A fitted model's guesses for known or invented materials (not simulated directly).

ML-r2SCAN with HSE06 band edges predicts that Nb$_{5}$Si$_{3}$ on top of 4H-SiC(0001) (remark: this method failed a lab check) has an E$_{c}$ − E$_{F}$ at the interface of 1.27 eV.
ML-r2SCAN+rVV10 predicts that VP(10$\bar{1}$0) on Ge$_{2}$Sb$_{2}$Te$_{5}$(0001) (remark: this method failed a lab check) has a work per unit area to separate the interface into two free surfaces of 0.46 J/m2.
ML-HSE06 with spin–orbit coupling gives GaSb/CdS0.25Se0.75 on CdTe(001) (remark: this method failed a lab check) a valence-band edge of GaSb above that of CdS$_{0.25}$Se$_{0.75}$ of 1.31 eV.
ML-r2SCAN+rVV10 predicts that amorphous Ge45Si14S41 (remark: a learned potential made the glass) has a ΔE$_{form}$ of -0.21 eV atom⁻¹.
ML-HSE predicts that MgBe$_{3}$Se$_{4}$ (space group #202) has an estimated E$_{gap}$ of 3.44 eV.
ML-r²SCAN gives Y2Dy3Ga4 (space group P21/c) an elastic shear modulus of 37.8 GPa.
ML-HSE predicts that the (100) surface of Y4P2Te3 (space group P21/c) (from the bulk band edges) has an IP of 5.21 eV.
ML-r²SCAN predicts that Ca$_{9}$Ti$_{4}$Ga$_{6}$Sn$_{2}$ (space group #1) has an enthalpy of formation of -0.44 eV atom⁻¹.
ML-r2SCAN+rVV10 gives P42/mnm MgF2(100) on Fm-3m Rb2O(111) (remark: this method failed a lab check) a work per unit area to separate the interface into two free surfaces of 0.21 J/m2.
ML-r2SCAN+rVV10 gives Au$_{2}$MoPd (space group #123) an elastic shear modulus of 57 GPa.
ML-r²SCAN predicts that KGeO(AsO4) (space group P21/c) (at 300 K) has a lattice thermal conductivity without isotope scattering of 3.5 W/m-K.
ML-r2SCAN and r2SCAN+rVV10 gives CaTm2Te4 (space group P2/m) an ε(0) of 14.3.
ML-r²SCAN gives Sc$_{2}$MgAl$_{5}$ (space group #38) a plasma energy ħω_p of 4.45 eV.
ML-r²SCAN predicts that the (10-10) surface of CaZn2F6 (space group P321) has an IP of 8.10 eV.
ML-r²SCAN predicts that a (110)-oriented chalcopyrite CuInTe$_{2}$ surface (from the bulk band edges) has an IP of 4.74 eV.
ML-r2SCAN+rVV10 gives TiSi(210) on PtP$_{2}$(110) (remark: this method failed a lab check) a work per unit area to separate the interface into two free surfaces of 2.40 J/m2.